# Properties predicted by machine learning for real and hypothetical materials

According to ML-revTPSS, tetragonal ThRuAsN [No. 129] has a formation energy of -1.22 eV per atom.
According to ML-r2SCAN with HSE06 band edges, Mg on the Zr site (Mg_Zr) in hexagonal Zr2N2Se [No. 194] (in the growth regime where the defect forms most readily) (remark: further charges may be stable) has a formation energy with Fermi level in mid gap of 2.06 eV.